# Predictions of a model fitted to DFT

ML-DFT-r2SCAN run on WMoMg2Li2O9 (No. 165) finished: predicted band gap E_g = 2.94 eV
ML-DFT-r2SCAN run on B in W at 500 K finished: intergranular segregation free energy = -3.41 eV
ML-DFT-r2SCAN run on SrAl2GeO6 (R-3), neutral O vacancy, O-rich finished: E_f = 5.40 eV
ML-DFT-r2SCAN run on Rh2Ta2Na2S13 (No. 60), Rh–S exchange defect, charge: 0 finished: swap energy ΔE_swap for two nearby atoms = 3.03 eV